Pa2O4Se (No. 166) by ML-DFT-r2SCAN → ΔHf (incl. SOC) -3.42 eV atom⁻¹
AuGeTe2 (No. 166) by ML-r²SCAN+rVV10 → ΔHf (incl. SOC) 0.00 eV atom⁻¹
Sr2InSbTe5 (No. 36) by ML-r²SCAN+rVV10 → ΔHf (incl. SOC) -1.05 eV atom⁻¹
Na3PtBr2F6 (No. 12) by ML-DFT-r2SCAN → ΔHf (incl. SOC) -2.00 eV atom⁻¹